Surrogate-model predictions for real and hypothetical materials (not simulated directly)

With ML-r2SCAN+rVV10, we obtain for In2GaAsSe3 (Cm) a conduction-band effective mass of 0.114 m_0.

With ML-hybrid DFT (HSE06), we obtain for Ba3SrY6O13 (P63/m) an electronic contribution to the dielectric constant of 3.60.

With ML-hybrid DFT (HSE06), we obtain for Lu2Sb2SeO (P213) an electronic contribution to the dielectric constant of 12.5.

With ML-r2SCAN+rVV10, we obtain for a-Ge28Sb23Te26Se23 (at.%) (remark: a learned potential made the glass) an energy of formation of -0.02 eV per atom.

Calculations on strontium monosilicide on top of H-terminated diamond (111) with ML-r2SCAN with HSE06 band edges (remark: this method failed a lab check) yield an n-type barrier height of 3.05 eV.

Calculations on Li3TaTe2S2 (Cmm2) with ML-DFT (r2SCAN) yield a bulk modulus K of 13.3 GPa.

With ML-DFT (r2SCAN), we obtain for AuWFe4Al2 (I41/amd) an estimated VBM–CBM gap of 0.00 eV.

Calculations on the junction between β-(AlxGa1−x)2O3 (x = 0.625) and β-(AlxGa1−x)2O3 (x = 0.25), pseudomorphic on β-Ga2O3(001) with an ML model of a dielectric-dependent hybrid + spin-orbit coupling (remark: this method failed a lab check) yield a conduction band discontinuity ΔEc (positive if higher in the second layer) of -0.72 eV.

With ML-r2SCAN+rVV10, we obtain for (C12H14Co2)Cl2 (P-1) a conduction-band effective mass of 12.7 m_0.

With ML-DFT (r2SCAN), we obtain for ordered Sr0.5Ca0.5TlAgF6 (P42nm) a conduction-band effective mass of 0.65 m_0.

Calculations on Sr4MnRuO8 (P-42m) with ML-hybrid DFT (HSE06) yield an electronic contribution to the dielectric constant of 5.06.

With ML-r2SCAN on a learned potential's paths, we obtain for Zn migration by the vacancy mechanism in ZnSiO3 (R-3) (charge: 2, path: the easiest) a migration barrier Em of 0.50 eV.

With ML-r2SCAN+rVV10, we obtain for ML platinum ditelluride supported on magnesium (10-10) an unrelaxed interfacial cleavage energy of 0.76 J m⁻².

Calculations on a dilute La solute in P (R-3m) with ML-r2SCAN+rVV10 yield a dissolution energy from the elemental solute of -0.51 eV.

With ML-HSE06 on a learned potential's paths, we obtain for vacancy-mediated H self-diffusion in C15H18O5 (P21) (ion charge: 2, path: the easiest) a migration barrier Em of 0.65 eV.

With ML-r2SCAN+rVV10, we obtain for a-(MgO)0.69(SrO)0.31 (remark: a learned potential made the glass) an energy of formation of -2.87 eV per atom.